Q: What does ML-r2SCAN with HSE06 band edges give for Nb3Au2 on AlGaN2(000-1) (remark: this method failed a lab check)?
A: The electron barrier height is 2.0 eV.

Q: What does ML-r²SCAN give for the (20-1) surface plane of Zn2Pd5La5 (space group No. 12)?
A: The E_surf is 0.9 J/m².

Task: estimate the ML-r²SCAN result for Mo3Ni3VN2O19 (space group No. 13) (remark: without LO-TO splitting).
Answer: highest-frequency Γ mode without LO–TO splitting 1289 cm^-1

Q: What does ML-r2SCAN+rVV10 give for a-Ge50Te32Se18 (at.%) (remark: a learned potential made the glass)?
A: The density is 5.3 g/cm3.

Q: What does ML-r2SCAN+rVV10 give for Rh(001) on MgO(001) (rock salt structure) (remark: this method failed a lab check)?
A: The work of separation is 1.1 J/m².

Q: What does ML-r2SCAN+rVV10 give for a-In35Ge14As24Sb27 (at.%) (remark: a learned potential made the glass)?
A: The energy of formation from the elements is -0.1 eV/atom.

Task: estimate the ML-r²SCAN result for Na4WO11C3 (space group No. 9).
Answer: B0 40 GPa

Q: What does ML-r2SCAN+rVV10 give for InPt2Sb (space group No. 187)?
A: The B0 is 145 GPa.

Q: What does ML-r2SCAN with hybrid band edges give for an amorphous Nb0.8Y0.2O2.3/4H-SiC stack (remark: a learned potential made the glass; this method failed a lab check)?
A: The conduction band offset (Nb0.8Y0.2O2.3 minus 4H-SiC) is -0.2 eV.

Task: estimate the ML-HSE06 result for In7Fe8CoTe8O48 (space group No. 149).
Answer: estimated band-gap energy 3.1 eV

Q: What does an ML model of the study of adsorption in HSE06+D4 (starting from r2SCAN's structures) give for the (112) surface plane of ZnCo2W (space group No. 139)?
A: The adsorption energy E_ads of CO calculated using HSE06 with the D4 dispersion correction is -2.5 eV.

Q: What does ML-r²SCAN give for amorphous W76Ir14Cr10 (remark: a learned potential made the glass)?
A: The energy of formation from the elements is 0.3 eV/atom.